Approximate values: calculated results with some random noise added.

If you need the segregation energy (from the interior of Ge) for N_Ge at the GaAs/Ge(110) heterointerface (1.46·10¹⁴ at./cm²), approximate hybrid DFT (HSE06) gives about -0.31 eV.
The segregation energy (from the interior of Si) that approximate hybrid DFT (HSE06) assigns to Cl_i at the Ge/Si(110) heterointerface (1.59·10¹⁴ at./cm²) (remark: another sort of site lies lower) is 0.0 eV.
The segregation energy (from the interior of GaN) obtained with approximate DFT (r2SCAN) for beryllium sitting on gallium or indium sites where the In$_{0.25}$Ga$_{0.75}$N layer meets the underlying GaN(0001) (2.85·10¹⁴ at./cm²) is -0.2 eV.
In the approximate DFT (r2SCAN) description of scandium sitting on aluminum or gallium sites where the Al$_{0.25}$Ga$_{0.75}$As layer meets the underlying GaAs(001) (0.78·10¹⁴ at./cm²), the segregation energy (from the interior of GaAs) is about -0.06 eV.
For substitutional P on Ge or Si sites at the Si$_{0.5}$Ge$_{0.5}$/Si(110) interface (1.19·10¹⁴ at./cm²) (remark: the alloy is an ordered stand-in), we find the approximate DFT (r2SCAN) segregation energy (from the interior of Si0.5Ge0.5) to be about -0.04 eV.
Result for Na in an interfacial interstitial site of the Si-on-Si$_{0.75}$Ge$_{0.25}$(001) heterostructure (1.66·10¹⁴ at./cm²) (remark: the alloy is an ordered stand-in), approximate DFT (r2SCAN) level, segregation energy (from the interior of Si0.75Ge0.25): about 0.1 eV.
Within the approximate hybrid DFT (HSE06) approximation, the segregation energy (from the interior of Si0.5Ge0.5) for substitutional N on Ge or Si sites at the Si$_{0.5}$Ge$_{0.5}$/Si(001) interface (1.69·10¹⁴ at./cm²) (remark: another sort of site lies lower; the alloy is an ordered stand-in) takes the value -0.29 eV.
With exchange and correlation described by approximate hybrid DFT (HSE06), the segregation energy (from the interior of Al0.25Ga0.75As) for S in place of As at the interface of Al0.25Ga0.75As on GaAs(001) (1.56×10¹⁴ per cm²) is about 0.1 eV.
Property: segregation energy (from the interior of Al0.25Ga0.75N); system: scandium sitting on aluminum or gallium sites where the Al$_{0.25}$Ga$_{0.75}$N layer meets the underlying GaN(0001) (2.85·10¹⁴ at./cm²); approximate DFT (r2SCAN) value: 0.07 eV.
When the Ge/Si(001) heterojunction with Sb on an interfacial Ge or Si site (1.69·10¹⁴ at./cm²) is treated with approximate DFT (r2SCAN), the segregation energy (from the interior of Si) is about -0.01 eV.
Going by approximate DFT (r2SCAN), the segregation energy (from the interior of Si) for the Ge/Si(001) heterojunction with Sb on an interfacial Ge or Si site (0.84·10¹⁴ at./cm²) should be about 0.10 eV.
Note on Al_Ge at the GaAs/Ge(110) heterointerface (1.46·10¹⁴ at./cm²): segregation energy (from the interior of Ge) with approximate hybrid DFT (HSE06) is -0.20 eV.
